Machine-learning estimates, not calculations

surrogate HSE06 run on wurtzite GaN, first-neighbour pair formed by substitutional Li on the Ga site and the Na_Ga substitutional defect (remark: shallow levels aren't counted) finished: thermodynamic charge transition level (-1/-2) from the valence band = 1.58 eV
ML-predicted HSE06 run on zircon, ZrSiO4, substitutional Ga on the Si site with one Mo atom in place of a host Si atom as its nearest neighbour (remark: shallow levels aren't counted) finished: transition level above valence band (+2/+1) = 0.16 eV
ML-predicted hybrid DFT (HSE06) run on m-HfO2, defect pair of interstitial vanadium and substitutional Sr on the Hf site (remark: shallow levels aren't counted) finished: transition level ε(0/-) measured from the VBM = 3.75 eV
ML-HSE06 run on rhombohedral LaAlO3, Ga_La-N_i complex (remark: shallow levels aren't counted) finished: -2/-3 thermodynamic level (from VBM) = 4.79 eV
surrogate HSE06 run on 4H-SiC, B_Si-Mg_C pair (remark: shallow levels aren't counted) finished: ε(+1/0) referenced to the valence band edge = 1.21 eV
estimated HSE06 run on 2H-WSe2, B on W's site next to C on Se's site (remark: shallow levels aren't counted) finished: 0/-1 level, VBM-referenced = 0.4 eV
ML-HSE06 run on rutile GeO2, La_Ge substitution next to a La_Ge substitution (remark: shallow levels aren't counted) finished: ε(+1/0) above the valence band maximum = 0.7 eV
estimated HSE06 run on Hf0.5Zr0.5O2 in hafnia's polar orthorhombic form, with Hf and Zr in alternate (001) planes, interstitial Cu atom in the first coordination shell of the F_O substitutional defect (remark: shallow levels aren't counted) finished: position of the +2/0 level above the VBM = 4.55 eV
estimated HSE06 run on c-BN, substitutional Ga on the B site and the C interstitial side by side (remark: shallow levels aren't counted) finished: +1/0 ionization level above the VBM = 2.26 eV
ML-predicted HSE06 run on wurtzite AlN in P63mc, C on the Al site paired with a missing Al atom (remark: shallow levels aren't counted) finished: (+1/0) level measured from the valence band maximum = 1.35 eV
estimated HSE06 run on monoclinic ZrO2 in P21/c, Sc on the Zr sublattice directly beside an extra O atom between lattice sites (remark: shallow levels aren't counted) finished: (+1/0) level measured from the valence band maximum = 1.28 eV
surrogate HSE06 run on Si2N2O in Cmc21, extra, interstitial fluorine atom beside yttrium on the silicon site (remark: shallow levels aren't counted) finished: ε(+1/0) − E_V = 0.35 eV
surrogate HSE06 run on silicon, nearest-neighbour configuration of Ga on the Si sublattice and substitutional Ag on the Si site (remark: shallow levels aren't counted) finished: thermodynamic +1/0 level above the valence band = 0.12 eV
estimated HSE06 run on α-quartz SiO2, Li_Si-Sn_Si pair (remark: shallow levels aren't counted) finished: transition level above valence band (+1/0) = 1.73 eV
estimated HSE06 run on hafnon (HfSiO4), single Si atom replacing Hf immediately neighbouring the Fe interstitial (remark: shallow levels aren't counted) finished: 0/-1 level, VBM-referenced = 4.99 eV
ML-HSE06 run on A-type La2O3, interstitial Na immediately neighbouring one B atom in place of a host La atom (remark: shallow levels aren't counted) finished: ε(+3/+2) referenced to the valence band edge = 0.33 eV